These calculated values have been blurred a little, so none is exact.

Our approximate HSE06 hybrid DFT estimate of the transition level ε(1−/1+) measured from the VBM for C on O's site next to interstitial H in β-Ga2O3 (C2/m) is 2.5 eV.
Approximate r2SCAN meta-GGA predicts the maximum E_saddle among steps that move the dopant for silicon-vacancy-assisted migration of silicon-site boron in 3C-silicon carbide (F-43m, net charge 0, unpaired electrons: 1) to be about 5.61 eV.
Method: approximate r²SCAN (VASP, relaxed); property: change in electron barrier height (ΔΦB,n); structure: S substituting for Ge in atomic layer 2 of the interface between amorphous Ti₀.₅₀Ge₀.₅₀ and Ge (site 4, coordinated by 1 Ti and 4 Ge, sample 2); value: -0.14 eV.
This section concerns a germanium divacancy in zinc blende SiGe (an ordered alloy) (remark: v_Ge–v_Ge(0) can rearrange into a lower defect; v_Ge–v_Ge(-1) can rearrange into a lower defect), whose transition level ε(1−/0) measured from the VBM in approximate r2SCAN meta-GGA is about 0.32 eV.
We consider a pair made of hafnium-site aluminum and hafnium-site calcium in monoclinic hafnium oxide (remark: the host may rearrange around Al_Hf–Ca_Hf(-1); the host may rearrange around Ca_Hf(0)), for which the approximate HSE06 hybrid DFT binding energy of the complex (positive = bound) for (Al(Hf)–Ca(Hf))′ from Al(Hf)′ + Ca(Hf)× is 1.7 eV.
Within the approximate HSE06 hybrid DFT approximation, the transition level ε(1+/2+) measured from the VBM for a pair made of gallium-site cadmium and a gallium monovacancy in wurtzite gallium nitride (P6₃mc) (remark: Cd_Ga–v_Ga(+2) can rearrange into a lower defect; the host may rearrange around Cd_Ga–v_Ga(+2); Cd_Ga–v_Ga(+1) can rearrange into a lower defect; the host may rearrange around Cd_Ga–v_Ga(+1); Cd_Ga–v_Ga can rearrange into a lower defect) takes the value 0.21 eV.
